Surrogate-model predictions

Calculations on interstitial Nb atoms [+2] in SiC in F-43m (3C) with surrogate r2SCAN yield a migration energy of 2.08 eV.